Rough figures, taken from calculations and perturbed at random

| crystal | symmetry | case | method | (-1/0) thermodynamic transition level above the valence band edge [eV] |
|---|---|---|---|---|
| zinc-blende InP | F-43m | Mg on In's site next to P on In's site | approximate HSE06 | 1.13 |